# Predictions of a model fitted to DFT

Eu16Y24Pt10Rh15 [Pmm2, #25] was studied in ML-r²SCAN, where its plasma frequency equals 1.63 eV.

Ga2Pd2Se3 [P3m1, #156] was studied in ML-r2SCAN+rVV10, where its plasma frequency equals 2.91 eV.

Within ML-r²SCAN, Ce2LaRhZn [Imm2, #44] is found to have a plasma frequency of 2.24 eV.

Within ML-r²SCAN, CaHfTaIr2 [I-4m2, #119] is found to have a plasma frequency of 3.49 eV.

Within ML-r²SCAN, La6In2Ga [Immm, #71] is found to have a plasma frequency of 1.48 eV.

Sr2Pt5Zn4 [Fmmm] was studied in ML-r²SCAN, where its plasma frequency equals 3.59 eV.

Mo3Ni2Rh [P2/m, #10] was studied in ML-r²SCAN, where its plasma frequency equals 5.17 eV.

Within ML-r²SCAN, ScZr3Mg6 [P21/m, #11] is found to have a plasma frequency of 2.17 eV.